ML estimates for materials that may not exist (not calculations).

With an ML model of a learned potential, we obtain for a-SiO2-MgO-Al2O3 (molar ratio 72.3:23:4.7) a density of 2.38 g/cm³.
With ML-HSE06, we obtain for an orthorhombic WY2O6(100) slab (P2_12_12_1) (from the bulk band edges) an ionization energy of 7.61 eV.
With ML-r2SCAN with HSE06 band edges, we obtain for the TiIr–AlN(000-1) interface (remark: this method failed a lab check) an n-type barrier height of 2.29 eV.
Calculations on GaSb/Al0.125Ga0.875Sb on InP(001) with ML-HSE06 + SOC (remark: this method failed a lab check) yield a VBO (GaSb − Al0.125Ga0.875Sb) of 0.06 eV.
Calculations on trigonal Zn3Zr5 (P-31m) with ML-r²SCAN yield an estimated band-gap energy of 0.00 eV.
With ML-r2SCAN+rVV10, we obtain for rhombohedral NaInSe2(11-20)/orthorhombic CsO(010) (remark: this method failed a lab check) a work of separation W_sep of 0.53 J/m2.
With ML-r²SCAN, we obtain for a-HfO2 with a V3Ca metal gate (remark: a learned potential made the glass; this method failed a lab check) an effective gate work function φ_m,eff of 3.27 eV.
With ML-r²SCAN, we obtain for tetragonal Al8Re4Dy (I4/mmm) a bulk modulus of 167 GPa.
Calculations on an orthorhombic Co4GeB(111) slab (Pnma) with an ML model of the study of adsorption in HSE06 (starting from r2SCAN's structures) yield an E_ads of NH3 (HSE06) of -1.03 eV.
With ML-r²SCAN, we obtain for a-ZnO-SiO2-In2O3 (molar ratio 73.1:19.4:7.5) (remark: a learned potential made the glass) a static relative permittivity of 11.3.
With ML-r²SCAN, we obtain for tetragonal AlNi2ZnLa (I-4m2) a plasma energy of 4.92 eV.
Calculations on the (11-2) surface of La6CSe5 (C2/m) with an ML model of the study of adsorption in HSE06 (starting from r2SCAN's structures) yield an E_ads of CO (HSE06) of -1.45 eV.
With ML-r2SCAN+U, we obtain for Cu3VCoW3O16 (C2) a shear modulus G of 57 GPa.
With ML-r²SCAN, we obtain for an orthorhombic PdIn2O5(013) slab (Pnma) an ionization energy of 6.34 eV.
Calculations on cubic InLiS2 (Fd-3m) with ML-r²SCAN yield a hole effective mass m_h* of 1.08 m₀.
With ML-r2SCAN+rVV10, we obtain for single-layer SnSe in contact with Mg(0001) an unrelaxed work of separation W_sep of 0.66 J/m2.